Estimates for ideal, clean interfaces

NiB(010) (Cmcm) on top of Ag2F(10-10) (P-3m1)
functional: ML-predicted r2SCAN+rVV10
interfacial work of separation: 1.91 J m-2

KI(110) (Fm-3m) on top of LaOCl(001) (P4/nmm)
functional: ML-predicted r2SCAN+rVV10
interfacial work of separation: 0.24 J m-2

NdTe(100) (Fm-3m) on top of La(111) (Fm-3m)
functional: ML-predicted r2SCAN+rVV10
interfacial work of separation: 1.31 J m-2

Zr2Si(001) (I4/mcm) on top of SnO2(110) (P42/mnm)
functional: ML-predicted r2SCAN+rVV10
remark: this method failed a lab check: work of separation
interfacial work of separation: 4.92 J m-2

Au(111)/AlF3(10−10) (rhombohedral trifluoride type) interface
functional: ML-predicted r2SCAN+rVV10
remark: this method failed a lab check: a work of adhesion's change between two substrates
interfacial work of separation: 0.22 J m-2

MoC(10-11) (P-6m2) on top of Co2Si(100) (Pnma)
functional: ML-predicted r2SCAN+rVV10
interfacial work of separation: 5.14 J m-2

In(101) (I4/mmm) on top of PtCoO2(11-20) (R-3m)
functional: ML-predicted r2SCAN+rVV10
interfacial work of separation: 2.13 J m-2

PdTe2(0001) (P-3m1) on top of ZrTe2(0001) (P-3m1)
functional: ML-predicted r2SCAN+rVV10
interfacial work of separation: 0.42 J m-2

K(110)/LiYF4(101) (scheelite type) interface
functional: ML-predicted r2SCAN+rVV10
remark: this method failed a lab check: a work of adhesion's change between two substrates
interfacial work of separation: 0.42 J m-2

Mo(111) (Im-3m) on top of Li(111) (Im-3m)
functional: ML-predicted r2SCAN+rVV10
interfacial work of separation: 2.38 J m-2

P63/mmc Zr2InN(0001) on R-3c GaF3(10-14)
functional: ML-predicted r2SCAN+rVV10
remark: this method failed a lab check: work of separation
interfacial work of separation: 3.64 J m-2

NdZn(100) (Pm-3m) on top of Sr(0001) (P63/mmc)
functional: ML-predicted r2SCAN+rVV10
interfacial work of separation: 1.46 J m-2

Fddd Sc2Te3(001) on P-4m2 AlInAs2(100) [zincblende (110)]
functional: ML-predicted r2SCAN+rVV10
interfacial work of separation: 1.1 J m-2

MgAg(110) (Pm-3m) on top of SiTe2(0001) (P-3m1)
functional: ML-predicted r2SCAN+rVV10
interfacial work of separation: 1.29 J m-2

AlB2(0001) (P6/mmm) on top of BaZnOS(010) (Cmcm)
functional: ML-predicted r2SCAN+rVV10
remark: this method failed a lab check: work of separation
interfacial work of separation: 0.62 J m-2

Ti2GaC(0001) (P63/mmc) on top of Ge(110) (Fd-3m)
functional: ML-predicted r2SCAN+rVV10
remark: this method failed a lab check: work of separation
interfacial work of separation: 3.65 J m-2

Ni2B(101) (I4/mcm) on top of AlInAs2(100) (P-4m2) [zincblende (110)]
functional: ML-predicted r2SCAN+rVV10
remark: this method failed a lab check: work of separation
interfacial work of separation: 2.55 J m-2

RuO2(100) (P42/mnm) on top of TaTe2(20-1) (C2/m)
functional: ML-predicted r2SCAN+rVV10
interfacial work of separation: 0.36 J m-2

Zr5Al3C(10-10) (P63/mcm) on top of Pr2O3(0001) (P-3m1)
functional: ML-predicted r2SCAN+rVV10
remark: this method failed a lab check: work of separation
interfacial work of separation: 1.58 J m-2

Ti3Ge(110) (I-4) on top of Au(110) (Fm-3m)
functional: ML-predicted r2SCAN+rVV10
interfacial work of separation: 3.18 J m-2

Fm-3m Rh(100) on Pm-3m SmRh(100)
functional: ML-predicted r2SCAN+rVV10
interfacial work of separation: 4.6 J m-2

RuIn3(101) (P42/mnm) on top of Nd2O3(0001) (P-3m1)
functional: ML-predicted r2SCAN+rVV10
interfacial work of separation: 0.89 J m-2

Mo3B2(110) (P4/mbm) on top of InF3(10-14) (R-3c)
functional: ML-predicted r2SCAN+rVV10
remark: this method failed a lab check: work of separation
interfacial work of separation: 2.16 J m-2

P4/mcc TaTe4(100) on Fm-3m PrH2(110)
functional: ML-predicted r2SCAN+rVV10
interfacial work of separation: 1.25 J m-2